# Approximate values from a learned model for known or invented materials

Crystal; Functional; Remark; Mass density (ρ) [g/cm^3]
melt-quenched amorphous 55.9MgO–32.4SiO2–11.7Al2O3 (mol%); ML-r²SCAN+rVV10; a learned potential made the glass; 2.88
amorphous As17Ge7Sb16Te60; ML-r²SCAN+rVV10; a learned potential made the glass; 5.60
amorphous P67La33 oxide; ML-r²SCAN+rVV10; a learned potential made the glass; 3.90
melt-quenched amorphous In31Ge49Te20; ML-r²SCAN+rVV10; a learned potential made the glass; 5.88
melt-quenched amorphous Ge56Se20Sn24; ML-r²SCAN+rVV10; a learned potential made the glass; 5.49
melt-quenched amorphous As30Te58Se12; ML-r²SCAN+rVV10; a learned potential made the glass; 5.33
a-Co53K18Fe29; ML-DFT-r2SCAN; a learned potential made the glass; 5.83
melt-quenched amorphous 30.7In2O3–51SnO2–18.3SiO2 (mol%); ML-r²SCAN+rVV10; a learned potential made the glass; 6.16